These calculated values have been blurred a little, so none is exact

Calculations on the first-neighbour pair formed by a single Sb atom replacing Sn and a single Sn vacancy in rutile SnO2 (P42/mnm) with approximate HSE06 (remark: the host may rearrange around Sb_Sn–v_Sn(0); Sb_Sn–v_Sn can rearrange into a lower defect; v_Sn(0) can rearrange into a lower defect; the host may rearrange around v_Sn(0); v_Sn can rearrange into a lower defect) yield a binding energy (positive if they attract) (between neutral defects) of 1.48 eV. With approximate HSE06, we obtain for one O atom in place of a host N atom immediately neighbouring C at a site normally held by N in beta-Si3N4 a binding energy of the complex formed via C_N(+1) + O_N(+1) → C_N–O_N(+2) of -0.34 eV.